Neither calculated nor measured, every value below is a machine-learned model's estimate of what the named method would find. Some random noise has been added.

The segregation energy (best interface site versus semiconductor bulk, negative values favour pile-up) for an interstitial Zn atom at the Si(001) face beneath a layer of amorphous Zr0.9Al0.1O1.95 (remark: an idealized interface; a learned potential made the glass), according to ML-predicted r2SCAN, is about -1.34 eV.
Method: ML-predicted r2SCAN; property: energy of segregation (dopant at the optimal interface site minus dopant in the semiconductor); structure: an interstitial F atom at the buried interface of CaBi2 (relaxed from COD 7226121)-covered Si(001) (remark: an idealized interface); value: about -3.28 eV.
Property: dopant segregation energy (best interface site relative to the semiconductor interior, negative if the interface is preferred); system: the Zr interstitial at an interface site in the CrGe (FeSi type)/Si(111) stack (remark: an idealized interface); ML-predicted r2SCAN value: -2.5 eV.
Method: ML-predicted r2SCAN; property: segregation energy (energy change on moving the dopant from inside the semiconductor to its most stable interface site); structure: amorphous Zr0.6Tm0.4O1.54N0.17 on Si(001) with one Co atom in an interstitial position at the interface (remark: an idealized interface; a learned potential made the glass); value: -2.5 eV.
For reference, the ML-predicted r2SCAN best-site segregation energy (interface minus semiconductor interior) for Te occupying one Si site at the plane of contact between Zn and Si(111) (remark: an idealized interface) is -2.51 eV.
For a system consisting of Ge on a host lattice site at an interface site in the YGe/Si(001) stack (remark: an idealized interface), the ML-predicted r2SCAN interface segregation energy (referenced to the dopant inside the semiconductor, negative if the best interface site attracts it) is -0.1 eV.
For the energy of segregation (dopant at the optimal interface site minus dopant in the semiconductor) of the Ag interstitial at the Os/Si(001) interface (remark: an idealized interface), ML-predicted r2SCAN yields -1.92 eV.
For reference, the ML-predicted r2SCAN segregation energy per dopant atom for Sn on the Si sublattice where amorphous Ta0.9Nb0.1O2.5 meets Si(001) (remark: an idealized interface; a learned potential made the glass) is about -0.2 eV.
For reference, the ML-predicted r2SCAN segregation energy (final minus initial energy as the dopant leaves the semiconductor interior for the best interface site) for the B_i defect where Os (hcp) meets Si(110) (remark: an idealized interface) is about -3.8 eV.
For vanadium at an interstitial site where TiPt3 meets Si(111) (remark: an idealized interface), the best-site segregation energy (interface minus semiconductor interior) at the ML-predicted r2SCAN level of theory is -1.70 eV.
For the minimum segregation energy (interface minus semiconductor interior, at the most favourable site) for Be on a host lattice site at the Hf5Ge3/Si(110) interface (remark: an idealized interface), the ML-predicted r2SCAN value is -2.14 eV.
If you need the solute segregation energy (energy with the dopant at its preferred interface site less that with it in the semiconductor) for amorphous Hf0.6Mg0.4O1.6 on Si(001) with the Ti_i defect at the interface (remark: an idealized interface; a learned potential made the glass), ML-predicted r2SCAN gives about -0.77 eV.
For an interface between TiAl2 and Si(110) containing an extra Ru atom between lattice sites (remark: an idealized interface), the solute segregation energy (energy with the dopant at its preferred interface site less that with it in the semiconductor) at the ML-predicted r2SCAN level of theory is -2.1 eV.
The interface segregation energy (referenced to the dopant inside the semiconductor, negative if the best interface site attracts it) obtained with ML-predicted r2SCAN for the S_Si substitutional defect at the junction of amorphous ScTaO4 and SiGe(001) (remark: an idealized interface; a learned potential made the glass) is -1.71 eV.
Question: For the Zr2Ag/Si(001) interface with Na at an interstitial site (remark: an idealized interface), what is the bulk-to-interface segregation energy in ML-predicted r2SCAN? Answer: -1.7 eV.
At the ML-predicted r2SCAN level, the segregation energy for the Ta_i defect located at the Ge(001)/Pt3Si boundary (remark: an idealized interface) is -3.1 eV.
With ML-predicted r2SCAN, the best-site segregation energy for the Ni3Ge/Si(111) interface with the As_Si substitutional defect (remark: an idealized interface) is about -0.38 eV.
We report the ML-predicted r2SCAN solute segregation energy (energy with the dopant at its preferred interface site less that with it in the semiconductor) for the Cu_i defect where V meets Ge(001) (remark: an idealized interface) as about -1.7 eV.
